{"formula": "WZr4HfSi4", "sg": "P4/m, #83", "case": "(1 2 1) face", "xc": "ML-DFT-r2SCAN", "Ead of F using r²SCAN [eV]": -2.81}
{"formula": "MnO2", "sg": "P42/mnm", "case": "(100) surface, from the bulk band edges", "xc": "ML-DFT-HSE06", "IP [eV]": 8.71}
{"formula": "beta-SrNH", "case": "lithium on the strontium site (Li_{Sr})", "xc": "ML-DFT-HSE06", "remark": "further charges may be stable", "donor level (+1/0) above Ev [eV]": 0.33}
{"formula": "ZnCdMg2S4", "sg": "I-42m, #121", "case": "palladium on the cadmium site (Pd_{Cd})", "xc": "ML-r2SCAN with HSE06 band edges", "remark": "further charges may be stable", "donor level (+1/0) above Ev [eV]": 0.72}